Estimates, from a fitted model

For each compound: ML-estimated bandgap [eV]; ML-estimated bulk modulus [GPa]; ML-estimated static dielectric constant; ML-estimated modulus of rigidity [GPa]; ML-estimated formation energy [eV/atom]
Li$_{2}$In$_{2}$GeO$_{6}$ 4.1 100 9.6 48.8 -2.05
YbIO 2.8 40.5 11.3 23.5 -2.75
K$_{4}$Cd$_{2}$Sn$_{2}$B$_{2}$O$_{11}$ 3.4 78 9.5 35.6 -2.07
potassium silver nitride K2AgN 1.3 26.5 10.8 11.6 -0.07
TbFe3N4O12 (P3121) 2.3 60 10.5 25.3 -1.18
Li2.7Ag0.3Zn2SbO6 3.3 117 13.3 58 -1.90
Se$_{1.9}$S$_{0.1}$Mn 1.5 54 15.5 29.1 -0.60
SrMnZrS4 1.8 54 16.5 26.0 -1.79